P-6m2 InSe(0001) on P-1 In4Sn3O12(100), fit 2 was studied in ML-r2SCAN+rVV10 (remark: this method failed a lab check), where its work of separation (WoS) equals 0.39 J/m².